These notes report only estimates from a machine-learned model of what the named methods would give, not calculations or measurements. Some random noise has been added.

Note on silicon-I containing an extra zinc atom between lattice sites attached to a dopant-vacancy complex of composition Se3V: interstitial detachment energy (cost of moving the added interstitial far from the cluster, all species neutral) with ML-predicted DFT-HSE06 is 2.8 eV.
Density functional theory with ML-predicted DFT-r2SCAN puts the bulk-to-interface transfer energy (dopant energy at the best interface site minus that in the semiconductor) for substitutional aluminum on the Si site at the buried interface of LaSn3-covered Si(110) (remark: an idealized interface) at -1.60 eV.
We report the ML-predicted DFT-HSE06 pair binding energy (neutral pair from neutral constituents, energy cost of separating the pair) for interstitial Fe next to interstitial Na in zinc-blende SiGe (F-43m, an ordered alloy) as 1.07 eV.
The table lists the ML-predicted DFT-HSE06 pairing energy (energy cost of separating the pair) for neutral pair from neutral constituents for a pair made of vanadium replacing germanium and a silver interstitial in zinc-blende SiGe (F-43m, No. 216, an ordered alloy) as 2.06 eV.
If you need the binding energy Eb (neutral pair from neutral constituents, positive = bound) for the Cu-F pair (Cu_Ge–F_Ge) in zincblende Si₀.₅Ge₀.₅ (an ordered alloy), ML-predicted DFT-HSE06 gives about 1.3 eV.
In ML-predicted DFT-HSE06, the binding energy E$_b$ for neutral defects (> 0 is attractive) associated with a Br–Mn defect pair (Br$_{Si}$–Mn$_{Si}$) in Si is 1.9 eV.
Density functional theory with ML-predicted DFT-r2SCAN puts the relaxed separation energy per unit area for β-YF3-structured YF3(111) covered first with hydrogen at 5.0 atoms per nm² and then with Ag(111) (remark: not checked against measurements) at about 0.40 J m⁻².
